These calculated values have been blurred a little, so none is exact.

Note that the approximate dielectric-dependent hybrid+SOC electron barrier from the first layer into the second for LaAl0.75Sc0.25O3/SrTi0.25Ge0.75O3 (substrate: SrTi0.25Ge0.75O3(001)) (remark: this method failed a lab check: barrier for electrons) is -1.13 eV.
For InGaAs (In fraction 0.5)/In0.6875Al0.3125As0.5P0.5 (substrate: InP(001)), we find the approximate HSE06+SOC electron barrier from the first layer into the second to be 0.28 eV.
Evaluating the electron barrier from the first layer into the second for In0.375Ga0.625P/AlAs on AlAs(001) with approximate HSE06+SOC gives about -0.25 eV.
Based on approximate r2SCAN meta-GGA, the upper bound on the migration barrier (in all three dimensions) for Sb interstitial migration in hafnium orthosilicate (I41/amd, tetragonal, zircon-type, q=-1) is estimated at about 1.50 eV.
The table lists the approximate HSE06 hybrid DFT transition level below conduction band (+2/0) for a vacancy of Sb next to interstitial H in zinc-blende GaSb (F-43m) (remark: v_Sb–H_i can rearrange into a lower defect) as about 0.3 eV.
With the approximate HSE06 (VASP, on a learned potential's structure, coarse mesh) functional, the segregation energy per defect for the Σ5(210) symmetric tilt grain boundary in Ir with S on the large-volume substitutional site works out to -2.10 eV.
